Within ML-r2SCAN+rVV10 with HSE06 band edges, Cu<sub>2</sub>HgSiTe<sub>4</sub>(001) covered by Ge(111) is found to have a valence-band offset (Ge minus Cu<sub>2</sub>HgSiTe<sub>4</sub>) of 0.4 eV.
SrGeO<sub>3</sub>(10-1) covered by monoclinic HfO<sub>2</sub>(11-1) was studied in ML-r2SCAN+rVV10 with HSE06 band edges, where its valence-band offset (HfO<sub>2</sub> minus SrGeO<sub>3</sub>) equals 0.8 eV.
I-43d Bi4Si3O12(110) on I-42d CuGaS2(110) was studied in ML-r2SCAN+rVV10 with HSE06 band edges, where its valence-band offset (Bi<sub>4</sub>Si<sub>3</sub>O<sub>12</sub> minus CuGaS<sub>2</sub>) equals -2.0 eV.
Within ML-r2SCAN+rVV10 with HSE06 band edges, MgB<sub>9</sub>N(0001) covered by Si<sub>2</sub>N<sub>2</sub>O(110) is found to have a valence-band offset (Si<sub>2</sub>N<sub>2</sub>O minus MgB<sub>9</sub>N) of -2.2 eV.
cubic La<sub>2</sub>O<sub>3</sub>(110) covered by B(11-20) was studied in ML-r2SCAN+rVV10 with HSE06 band edges, where its valence-band offset (B minus La<sub>2</sub>O<sub>3</sub>) equals 3.7 eV.
GaP(110) covered by CdCl<sub>2</sub>(0001) was studied in ML-r2SCAN+rVV10 with HSE06 band edges, where its valence-band offset (CdCl<sub>2</sub> minus GaP) equals -3.2 eV.
Within ML-r2SCAN+rVV10 with HSE06 band edges, I41/amd SrCu2O2(100) on Fm-3m BaF2(111) is found to have a valence-band offset (SrCu<sub>2</sub>O<sub>2</sub> minus BaF<sub>2</sub>) of 4.8 eV.
Within ML-r2SCAN+rVV10 with HSE06 band edges, Sb<sub>2</sub>AsS<sub>2</sub>(20-1) covered by AgInSe<sub>2</sub>(101) is found to have a valence-band offset (AgInSe<sub>2</sub> minus Sb<sub>2</sub>AsS<sub>2</sub>) of -0.9 eV.
Within ML-r2SCAN+rVV10 with HSE06 band edges, Pnma Sr2Sn(100) on C2/c LuNbO4(010) is found to have a valence-band offset (Sr<sub>2</sub>Sn minus LuNbO<sub>4</sub>) of 4.8 eV.
Within ML-r2SCAN+rVV10 with HSE06 band edges, LaOBr(001) covered by CdZnTe<sub>2</sub>(112) [zincblende (110)] is found to have a valence-band offset (CdZnTe<sub>2</sub> minus LaOBr) of 2.4 eV.
F-43m GaN(110) on I-42d AgAlSe2(101) was studied in ML-r2SCAN+rVV10 with HSE06 band edges, where its valence-band offset (GaN minus AgAlSe<sub>2</sub>) equals -0.9 eV.
Ba<sub>2</sub>ZrO<sub>4</sub>(110) covered by NaCl(100), coincidence cell 2 was studied in ML-r2SCAN+rVV10 with HSE06 band edges, where its valence-band offset (NaCl minus Ba<sub>2</sub>ZrO<sub>4</sub>) equals -1.6 eV.
Rb<sub>2</sub>Se<sub>3</sub>(010) covered by triclinic HfZrO<sub>4</sub>(101) [baddeleyite (-101)] was studied in ML-r2SCAN+rVV10 with HSE06 band edges, where its valence-band offset (HfZrO<sub>4</sub> minus Rb<sub>2</sub>Se<sub>3</sub>) equals -2.1 eV.
Within ML-r2SCAN+rVV10 with HSE06 band edges, P4bm Ba2TiSi2O8(100) on P4mm BaTiO3(100) is found to have a valence-band offset (Ba<sub>2</sub>TiSi<sub>2</sub>O<sub>8</sub> minus BaTiO<sub>3</sub>) of -1.1 eV.
BaZrO<sub>3</sub>(100) covered by InGaP<sub>2</sub>(112) [zincblende (110)] was studied in ML-r2SCAN+rVV10 with HSE06 band edges, where its valence-band offset (InGaP<sub>2</sub> minus BaZrO<sub>3</sub>) equals 2.0 eV.
Fd-3m MgAl2O4(100) on Fm-3m Li2Se(110) was studied in ML-r2SCAN+rVV10 with HSE06 band edges, where its valence-band offset (MgAl<sub>2</sub>O<sub>4</sub> minus Li<sub>2</sub>Se) equals -2.9 eV.
t-HfO<sub>2</sub>(001) covered by BaF<sub>2</sub>(110) was studied in ML-r2SCAN+rVV10 with HSE06 band edges, where its valence-band offset (BaF<sub>2</sub> minus HfO<sub>2</sub>) equals -1.4 eV.
Bi<sub>2</sub>SiO<sub>5</sub>(100) covered by Ca<sub>2</sub>Ta<sub>2</sub>O<sub>7</sub>(100) was studied in ML-r2SCAN+rVV10 with HSE06 band edges, where its valence-band offset (Ca<sub>2</sub>Ta<sub>2</sub>O<sub>7</sub> minus Bi<sub>2</sub>SiO<sub>5</sub>) equals 1.4 eV.
Within ML-r2SCAN+rVV10 with HSE06 band edges, tetragonal PbTiO<sub>3</sub>(210) covered by AlGaAs<sub>2</sub>(100) [zincblende (110)] is found to have a valence-band offset (AlGaAs<sub>2</sub> minus PbTiO<sub>3</sub>) of 1.9 eV.
cubic SrZrO<sub>3</sub>(100) covered by AlN(10-10) was studied in ML-r2SCAN+rVV10 with HSE06 band edges, where its valence-band offset (AlN minus SrZrO<sub>3</sub>) equals 0.7 eV.
ZnO(10-10) covered by SrBr<sub>2</sub>(001) was studied in ML-r2SCAN+rVV10 with HSE06 band edges, where its valence-band offset (SrBr<sub>2</sub> minus ZnO) equals -0.2 eV.
Within ML-r2SCAN+rVV10 with HSE06 band edges, InGaAs<sub>2</sub>(100) [zincblende (110)] covered by K<sub>2</sub>HgO<sub>2</sub>(001), coincidence cell 4 is found to have a valence-band offset (K<sub>2</sub>HgO<sub>2</sub> minus InGaAs<sub>2</sub>) of 0.1 eV.
Within ML-r2SCAN+rVV10 with HSE06 band edges, F-43m ZnTe(110) on P-3m1 AgScSe2(10-14) is found to have a valence-band offset (ZnTe minus AgScSe<sub>2</sub>) of -0.1 eV.
I4/mmm Sr4As2O(001) on P42/mnm SnO2(101) was studied in ML-r2SCAN+rVV10 with HSE06 band edges, where its valence-band offset (Sr<sub>4</sub>As<sub>2</sub>O minus SnO<sub>2</sub>) equals 2.8 eV.